Rough figures, taken from calculations and perturbed at random

- 2H-aluminum nitride, zirconium dopant on an aluminum site next to hydrogen in an interstitial position: approximate HSE (-/0) thermodynamic transition level above the valence band edge 4.92 eV
- zinc-blende ZnS (space group No. 216), chlorine dopant on a sulfur site next to a sulfur-site vacancy: approximate HSE (+/3+) thermodynamic transition level above the valence band edge 1.52 eV
- m-hafnium oxide, scandium dopant on a hafnium site next to a silicon dopant on a hafnium site: approximate HSE (remark: the host may rearrange around Sc_Hf–Si_Hf(+1)) (0/+) thermodynamic transition level above the valence band edge 0.17 eV
- bixbyite yttrium oxide, aluminum dopant on an yttrium site next to a zirconium dopant on an yttrium site: approximate HSE (0/+) thermodynamic transition level above the valence band edge 4.84 eV